Estimates for ideal, clean interfaces

PbTe(100) on a trigonal GeO2(01-11) substrate was studied in surrogate r²SCAN+rVV10, where its work of separation (WoS) equals 1.09 J/m^2. BaAg2(011) on a Ba2MgWO6(111) substrate was studied in surrogate r²SCAN+rVV10 (remark: this method failed a lab check: work of separation), where its work of separation (WoS) equals 1.41 J/m^2.